A fitted model's guesses for possibly hypothetical materials (not calculations).

[ML-DFT-r2SCAN] Zn₂Sc₂O₅ (Pnnm): high-frequency dielectric constant ε∞ (r2SCAN) = 4.13
[ML-HSE06, on the structure from r2SCAN+rVV10] Li₁₂In₂Te₄PbS₆ (Cc): high-frequency dielectric constant (HSE06) = 5.24
[ML-DFT-HSE06] SiF4 (P42/mnm): clamped-ion dielectric permittivity ε(∞) = 1.86
[ML-r2SCAN and r2SCAN+rVV10] KCl (Fm-3m): clamped-ion dielectric permittivity ε(∞) = 2.25
[ML-r2SCAN+U and HSE06] Mn₂CoO₃ (Pmmn): clamped-ion dielectric permittivity ε(∞) = 4.98
[ML-r2SCAN and r2SCAN+rVV10] ReB₂S₄ (P1̄): clamped-ion dielectric permittivity ε(∞) = 8.2
[ML-HSE06, on the structure from r2SCAN+U] ErVO3 (Pnma): clamped-ion dielectric permittivity ε(∞) = 4.69
[ML-DFT-r2SCAN] Cs₂NaGdF₆ (Fmm2): clamped-ion dielectric permittivity ε(∞) = 2.21
[ML-DFT-HSE06] Zn2Ge3O8 (C2/c): clamped-ion dielectric permittivity ε(∞) = 3.53
[ML-DFT-r2SCAN] Sr2YAg5Se6 (C2/m): clamped-ion dielectric permittivity ε(∞) = 7.21
[ML-DFT-r2SCAN] Ba4OCl6 (P-31m): high-frequency dielectric constant ε∞ (r2SCAN) = 2.89
[ML-DFT-HSE06] Ag₂InAlSe₂S₂ (P1): clamped-ion dielectric permittivity ε(∞) = 5.80